Machine-learning estimates, not calculations

Task: estimate the surrogate r2SCAN meta-GGA result for migration of the Cd_Hf–V_Hf pair in monoclinic HfO2 (P21/c, No. 14) (q = -6).
Answer: migration barrier 2.49 eV

Task: estimate the estimated HSE06 hybrid DFT result for the (Sn_Al + Sn_Al) complex in sapphire (Al2O3).
Answer: association energy (neutral defects, > 0 is attractive) 1.2 eV

Task: estimate the estimated HSE06 hybrid DFT result for the (Bi_C + Al_Si) complex in 3C-SiC (F-43m, No. 216).
Answer: association energy (Al_Si⁰ + Bi_C⁺ ⇌ (Al_Si–Bi_C)⁺, > 0 is attractive) 1.38 eV

Q: What does ML-predicted r2SCAN meta-GGA give for F migration by the vacancy mechanism in Si (Fd-3m) (diamond-cubic, on Si's site, paired with a vacancy of Si, charge -1)?
A: The migration barrier is 1.89 eV.